Estimates, from a fitted model

For each compound: ML-estimated refractive index; ML-estimated formation enthalpy [eV/atom]
FeMoF6 is 1.56, -2.60
B0.5Ga0.5As is 3.34, -0.18
Li3Sm3Te3As2O17 is 1.89, -2.23
Cd₀.₀₀₉₉Zn₀.₉₇₆₁Te₀.₇₅₅Sb₀.₂₅₉ (space group F4̄3m, #216) is 3.02, -0.48
Pt(CN)₂ (space group Pn3̄m, #224) is 1.96, 0.30
Zn0.986Sb0.2512Te0.755P0.0078 is 3.04, -0.48
Ca3Fe2(OH)12 is 1.76, -1.65
K₂Ca₂Se₃O₁₂ is 1.58, -1.80
AgN2RbS2 is 2.05, -0.06
Rb₂MnBr₄ is 1.69, -1.73
Te₀.₀₈Si₀.₉₂O₂ is 1.62, -2.92
AlAs₃O₉ is 1.68, -1.80
Cd₃In₁₀Se₁₂S₆ is 2.59, -0.69
SrBr₂(H₂O)₂ is 1.71, -1.55
NiS₀.₉₈N₀.₀₂O₄ is 1.71, -1.49
Cs₂SiBr₆O₁₈ (space group R3̄, #148) is 1.76, -0.50
Be₄LiO₇Ta is 1.85, -2.97
MnCl3H4N is 1.66, -0.94
Li₀.₉₄Ti₀.₃₇Ni₀.₆₃O₂ is 2.15, -2.26
RbZrVO5 is 1.90, -2.94
COS₀.₅Se₀.₅ is 1.66, -0.49
Ba₃Fe₂(OH)₁₂ is 1.75, -1.62
LiBrO₃ is 1.71, -0.74
Gd₂CF₂ is 2.96, -2.60